Neural-network predictions for possibly hypothetical materials (not first-principles results):

Formula & Space group & Functional & Remark & Result \\
\hline
tetragonal AgAlS$_2$ (101)/tetragonal LaCuOS (001) interface & - & ML-r2SCAN+rVV10 with HSE06 band edges & - & valence offset (film less substrate) -1.09 eV \\
Zr$_7$Sc$_3$TiNbN$_{13}$ & Pm, monoclinic & ML-PBEsol & - & bulk modulus 254 GPa \\
β-(Al$_{0.625}$Ga$_{0.375}$)$_2$O$_3$–β-(Al$_{0.75}$Ga$_{0.25}$)$_2$O$_3$ heterointerface grown on β-AlGaO$_3$(001) & - & an ML model of a dielectric-dependent hybrid + spin-orbit coupling & this method failed a lab check & electron barrier from the first layer into the second 0.19 eV \\
BaSr$_3$ & R$\bar{3}$m, rhombohedral & ML-r2SCAN & - & bulk modulus 10.5 GPa \\